Machine-learning estimates, not calculations

{"compound": "bixbyite In2O3", "space_group": "Ia-3", "system": "Al on In's site next to Be on In's site", "method": "ML-HSE06", "binding energy (positive if they attract) (Fermi level at the conduction band's bottom) [eV]": -0.04}
{"compound": "β-Ga2O3", "system": "substitutional lithium on the gallium sublattice paired with a copper interstitial", "method": "surrogate HSE06", "remark": "shallow levels aren't counted", "transition level above valence band (+1/0) [eV]": 1.13}
{"compound": "monoclinic HfO2", "system": "nearest-neighbor pair of an O_i interstitial and Ba on the Hf site", "method": "surrogate HSE06", "binding energy (positive if they attract) (between neutral defects) [eV]": 1.6}
{"compound": "CdTe", "space_group": "F-43m", "system": "+4 state of Zr on interstitial sites, zinc-blende", "method": "ML-predicted r2SCAN", "long-range migration barrier [eV]": 1.55}
{"compound": "c-Si", "system": "1NN complex of one Mg atom in place of a host Si atom with a single Pd atom replacing Si", "method": "surrogate HSE06", "pair binding energy at total charge -1 [eV]": 1.65}
{"compound": "fluorite CaF2", "system": "Br(i) in charge state +1", "method": "surrogate HSE06", "migration barrier [eV]": 1.17}
{"compound": "Co", "space_group": "P63/mmc", "system": "interstitial N atom, hcp", "method": "surrogate r2SCAN", "migration energy [eV]": 1.11}
{"compound": "C", "space_group": "Fd-3m", "system": "vacancy of C next to interstitial Li", "method": "estimated HSE06", "remark": "shallow levels aren't counted", "0/-1 ionization level above the VBM [eV]": 2.59}
{"compound": "HfZrO4", "space_group": "Pc", "system": "nearest-neighbor pair of an extra, interstitial Zr atom and substitutional Se on the O sublattice, an ordered alloy", "method": "ML-predicted HSE06", "binding energy of the pair in charge state -4 [eV]": 0.64}
{"compound": "fluorite CeO2", "system": "substitutional silicon on the cerium sublattice next to a Sr_Ce substitution", "method": "surrogate HSE06", "fixed-charge binding energy (q = -2) [eV]": 0.46}
{"compound": "Al2O3", "space_group": "R-3c", "system": "Zn interstitial, q = 0, corundum", "method": "estimated HSE06", "migration barrier [eV]": 1.46}
{"compound": "m-ZrO2", "system": "nearest-neighbour pair of a single C interstitial and As at a site normally held by Zr", "method": "ML-estimated HSE06", "remark": "shallow levels aren't counted", "transition level above valence band (0/-1) [eV]": 3.31}